Estimates from a network trained on simulations for known or invented materials (not calculations).

With ML-r2SCAN with HSE06's shift, we obtain for amorphous 38.6La2O3–57.1SrO–4.3Al2O3 (mol%) (remark: a learned potential made the glass; this method failed a lab check) an estimated optical band gap Eg from the Tauc plot of 4.54 eV.